{"formula": "tetragonal Cs2Cu3Au3S4", "sg": "P-421m, tetragonal", "xc": "ML-DFT-HSE06", "predicted band gap [eV]": 2.4}
{"formula": "Y4OsBr4", "sg": "C2/c", "xc": "ML-DFT-HSE06", "predicted band gap [eV]": 1.1}
{"formula": "monoclinic Co3S4", "sg": "C2/m, monoclinic", "xc": "ML-DFT-HSE06", "predicted band gap [eV]": 0.6}
{"formula": "orthorhombic K6Li3Ga3Hg2As14", "sg": "Ibam, orthorhombic", "xc": "ML-DD-r2SCANH", "predicted band gap [eV]": 1.7}
{"formula": "Y5Mg4In17Zr4N30", "sg": "P3", "xc": "ML-G0W0 with spin-orbit coupling", "predicted band gap [eV]": 1.4}
{"formula": "tetragonal Na2VOF5", "sg": "I4mm, tetragonal", "xc": "ML-DFT-HSE06", "predicted band gap [eV]": 5.0}
{"formula": "monoclinic CrMn5F24", "sg": "P2, monoclinic", "xc": "ML-DFT-HSE06", "predicted band gap [eV]": 2.6}
{"formula": "triclinic Cu3MnV4O14", "sg": "P1, triclinic", "xc": "ML-DFT-HSE06", "predicted band gap [eV]": 2.0}
{"formula": "tetragonal BaYbH2Cl2", "sg": "P4mm, tetragonal", "xc": "ML-DFT-HSE06", "predicted band gap [eV]": 2.4}
{"formula": "rhombohedral Zr2Ti2OsRuO12", "sg": "R3m, rhombohedral", "xc": "ML-DFT-HSE06", "predicted band gap [eV]": 1.5}
{"formula": "rhombohedral Cs4RbK3Cl8", "sg": "R-3m, rhombohedral", "xc": "ML-DFT-HSE06", "predicted band gap [eV]": 6.3}
{"formula": "rhombohedral RbUCl6", "sg": "R-3m, rhombohedral", "xc": "ML-DFT-HSE06", "predicted band gap [eV]": 3.4}
{"formula": "orthorhombic Fr3MgF7", "sg": "Pma2, orthorhombic", "xc": "ML-DFT-HSE06", "predicted band gap [eV]": 2.1}
{"formula": "tetragonal Sr3Cl2F4", "sg": "P4/nmm, tetragonal", "xc": "ML-HSE06+D3", "predicted band gap [eV]": 7.5}
{"formula": "monoclinic Cd2NiCrO6", "sg": "C2/c, monoclinic", "xc": "ML-DFT-HSE06", "predicted band gap [eV]": 1.8}
{"formula": "HgNb2S4", "sg": "R-3m", "xc": "ML-DFT-HSE06", "predicted band gap [eV]": 0.0}
{"formula": "orthorhombic LaMg2Al10", "sg": "Fmmm, orthorhombic", "xc": "ML-DFT-HSE06", "predicted band gap [eV]": 0.0}
{"formula": "triclinic AgNiTaS4", "sg": "P-1, triclinic", "xc": "ML-DFT-HSE06", "predicted band gap [eV]": 0.9}
{"formula": "C13H15FN2O3", "sg": "P-1", "xc": "ML-DFT-HSE06", "predicted band gap [eV]": 4.0}
{"formula": "tetragonal As2Pd15W2Se34", "sg": "P4mm, tetragonal", "xc": "ML-DFT-HSE06", "predicted band gap [eV]": 0.0}
{"formula": "hexagonal LuNb3O6", "sg": "P-62m, hexagonal", "xc": "ML-DFT-HSE06", "predicted band gap [eV]": 1.9}
{"formula": "hexagonal Eu2MgPtO6", "sg": "P-6m2, hexagonal", "xc": "ML-DFT-HSE06", "predicted band gap [eV]": 2.0}
{"formula": "triclinic C11H8IN3O2", "sg": "P-1, triclinic", "xc": "ML-DFT-HSE06", "predicted band gap [eV]": 3.0}
{"formula": "GeSi3Te4", "sg": "P-1", "xc": "ML-DFT-HSE06", "predicted band gap [eV]": 0.6}